Estimates for ideal, clean interfaces

When a film of hexagonal Zr5Al3C(0001) on hexagonal Be(0001) is calculated with ML-r2SCAN+rVV10, the work of separation is 3.17 J/m².
When a film of cubic BaNbO3(110) on monoclinic Nb2O5(001) is calculated with ML-r2SCAN+rVV10 (remark: this method failed a lab check: work of separation), the work of separation is 1.61 J/m².
When F-43m YPtSb(110) on I-42d CuInS2(110) is calculated with ML-r2SCAN+rVV10, the work of separation is 1.28 J/m².
When a film of orthorhombic Pd2B(010) on hexagonal Hf5Ge3(10-10) is calculated with ML-r2SCAN+rVV10, the work of separation is 4.05 J/m².
When a film of cementite-type Cr3C(001) on fluorite CaF2(111) is calculated with ML-r2SCAN+rVV10 (remark: this method failed a lab check: work of separation), the work of separation is 0.79 J/m².
We ran ML-r2SCAN+rVV10 on a film of tetragonal Hf5Te4(110) on fcc Au(100) and found that its work of separation is 1.86 J/m².
We ran ML-r2SCAN+rVV10 on a film of tetragonal WSi2(110) on orthorhombic TiGe2(010) and found that its work of separation is 2.65 J/m².
We ran ML-r2SCAN+rVV10 on P6/mmm TiB2(10-11) on Fm-3m Co2FeSi(100) and found that its work of separation is 4.38 J/m².